Estimated by a model fitted to DFT

We ran ML-predicted HSE06 hybrid DFT on interstitial Cl next to interstitial Li in monoclinic ZrO2 (P21/c) (remark: shallow levels aren't counted) and found that its (+/0) thermodynamic transition level above the valence band edge is 3.28 eV.

We ran ML-estimated HSE06 hybrid DFT on Mg on Si's site next to interstitial Na in diamond cubic Si (Fd-3m) (remark: shallow levels aren't counted) and found that its (0/−) thermodynamic transition level above the valence band edge is 0.26 eV.

We ran estimated HSE06 hybrid DFT on the Vac(Hf)-Cd(Hf) complex in baddeleyite-type HfO₂ (remark: shallow levels aren't counted) and found that its (−/2−) thermodynamic transition level above the valence band edge is 1.55 eV.

We ran ML-estimated HSE06 hybrid DFT on As on O's site next to Cd on Al's site in alpha-Al2O3 (R-3c) (remark: shallow levels aren't counted) and found that its (+/0) thermodynamic transition level above the valence band edge is 2.38 eV.

We ran surrogate HSE06 hybrid DFT on the Feᵢ-Si(O) complex in rutile TiO₂ (P4₂/mnm) (remark: shallow levels aren't counted) and found that its (0/−) thermodynamic transition level above the valence band edge is 3.2 eV.

When the S(O)-Ag(Mg) complex in B1 MgO is calculated with ML-HSE06 hybrid DFT (remark: shallow levels aren't counted), the (0/−) thermodynamic transition level above the valence band edge is 2.47 eV.

When the Ta(C)-F(C) complex in 4H-SiC (P6₃mc) is calculated with estimated HSE06 hybrid DFT (remark: shallow levels aren't counted), the (4+/2+) thermodynamic transition level above the valence band edge is 0.35 eV.